Values estimated by a neural network for real and hypothetical materials

With ML-r2SCAN meta-GGA, we obtain for Mn4NiZnC2 in P-6m2 a volume per atom of 10.8 Å^3/atom.

With ML-r2SCAN+U, we obtain for BaCu2V2O8 in P-1 a volume per atom of 13.2 Å^3/atom.

With ML-r2SCAN+U, we obtain for yttrium chromate(VI) in P-1 a spacing of the two lowest conduction bands in the spin channel of the CBM of 0.04 eV.

Calculations on C3H9Li2NO7S in P-1 with ML-r2SCAN+rVV10 yield an elastic stiffness constant C12 of 19 GPa.

Calculations on LaRhGa4Ge2 in P4/mmm with ML-r2SCAN meta-GGA yield an electrical resistivity times electron MFP of 21.8 ×10⁻¹⁶ Ω m².

Calculations on MgCd3Se4 in Amm2 with ML-r2SCAN+rVV10 yield a κ_min of 0.437 W/(m K).

Calculations on Cs3Li2Cl5 in Pnma with ML-r2SCAN+rVV10 shifted to the HSE06 gap yield a direct-transition absorption coefficient α(589 nm) of 0.0 per μm.

Calculations on (H3O)CdBr3 in Pnma with ML-r2SCAN+rVV10 yield a vibrational free energy F_vib at T = 1000 K of -240 meV/atom.

Calculations on SrRu2Mn10 in P-3m1 with ML-r2SCAN meta-GGA yield a width of the energy range where the principal components of Re ε differ in sign of 0.000 eV.

Calculations on C6H4AgN3O3 in P-1 with ML-r2SCAN+rVV10 yield a mdh* of 8.9 m0.

With ML-r2SCAN meta-GGA, we obtain for Mg2PtBi in P4/mmm an interband ε2 at 5 eV of 4.75.

Calculations on ZrSc2AlFe2Co in Fm-3m with ML-r2SCAN meta-GGA yield an interband ε2 at 5 eV of 8.7.